Estimates from a network trained on simulations (not first-principles results):

crystal; space group; method; η_max of an ideal 0.5 μm thick solar cell (direct transitions only) [%]
K3NiH5; P4/mbm; ML-r²SCAN shifted to the HSE06 gap; 0.1
TaSe2Cl2; P-1; ML-r²SCAN+rVV10 shifted to the HSE06 gap; 17.6
MgNpSnCl6; P312; ML-r²SCAN+rVV10 shifted to the HSE06 gap; 4.6
LiReO4; P21/c; ML-r²SCAN+rVV10 shifted to the HSE06 gap; 0.0
NH4HfSnF7; Pmna; ML-r²SCAN shifted to the HSE06 gap; 0.0
Ca8AsP4Au4Cl5; R-3m; ML-r²SCAN+rVV10 shifted to the HSE06 gap; 24.4
Cs2(NO2)(NO3); Ima2; ML-r²SCAN+rVV10 shifted to the HSE06 gap; 0.1
CuC3N3H4I; P-1; ML-r²SCAN+rVV10 shifted to the HSE06 gap; 0.5
NaMg4AgO6; C2/m; ML-r²SCAN shifted to the HSE06 gap; 8.7
KCo2Bi3S8; C2/m; ML-r²SCAN shifted to the HSE06 gap; 26.7
LiAuIn2Se4; I-4; ML-r²SCAN+rVV10 shifted to the HSE06 gap; 29.3
YLaO2Se; P21/m; ML-r²SCAN shifted to the HSE06 gap + SOC; 0.7
SrAgCrS3; P21/m; ML-r²SCAN+rVV10 shifted to the HSE06 gap; 20.2
C12H24N2P6S2V; P1; ML-r²SCAN+rVV10 shifted to the HSE06 gap; 1.5
Ba4Tc2O9(BO3); Cm; ML-r²SCAN shifted to the HSE06 gap; 17.3
Na4CuAgAu2O4; P42/mnm; ML-r²SCAN+rVV10 shifted to the HSE06 gap; 6.1
ErNi2ScO5; Pmc21; ML-r²SCAN shifted to the HSE06 gap; 0.0
K2BrCl; P3m1; ML-r²SCAN shifted to the HSE06 gap; 0.0
K8Na2Au2Se5S; P21; ML-r²SCAN+rVV10 shifted to the HSE06 gap; 3.0
B4H21C6N3O5; P21/c; ML-r²SCAN+rVV10 shifted to the HSE06 gap; 0.0
Fr4AlAuBr10; Pc; ML-r²SCAN+rVV10 shifted to the HSE06 gap; 22.6
Sr2InPuO6; P-1; ML-r²SCAN shifted to the HSE06 gap; 2.7
Ca4PuTe2I; Pbcm; ML-r²SCAN+rVV10 shifted to the HSE06 gap; 25.4
Al7Tl8InF32; P-1; ML-r²SCAN+rVV10 shifted to the HSE06 gap; 0.0